ML-r²SCAN+rVV10 gives non-crystalline B0.52Sn0.36Zn0.12O1.62 (remark: a learned potential made the glass) a Young modulus of 83 GPa.

ML-r²SCAN with HSE06 band edges predicts that Li substituting for Sr in SrTiN2 (space group P4/nmm) (remark: further charges may be stable) has a (0/−) level relative to the valence band maximum of 0.00 eV.

ML-r²SCAN gives LiZr9Mo5N18 (space group R3m) a shear modulus μ of 106 GPa.

ML-HSE06 + spin-orbit coupling gives the Ge0.75Si0.25/Ga0.8125In0.1875As heterojunction, (110) orientation, at the in-plane lattice constant of InSb (remark: this method failed a lab check) a valence band offset of Si0.25Ge0.75 with respect to In0.1875Ga0.8125As of 0.32 eV.

ML-r²SCAN gives Eu3Ti2O7 (space group R-3m) a formation energy per atom of -3.35 eV per atom.

ML-HSE gives a neutral O vacancy defect in Na2GeTeO6 (space group R3) (O-rich) a formation enthalpy of 2.81 eV.

ML-r²SCAN+rVV10 predicts that P12H6Br4O2Zn (space group Pc) has an electron effective mass m* of 2.32 m_0.

ML-HSE gives NaVO2(SeO4)·H2O (space group P21/c) a predicted electronic band gap of 4.27 eV.